Values estimated by a neural network for materials that may not exist (not simulated directly)

Tc2OSi in #225 / ML-G0W0 with spin-orbit coupling / estimated energy band gap: 0.28 eV
NiCoTeO6 in P42nm / ML-HSE / estimated energy band gap: 0.78 eV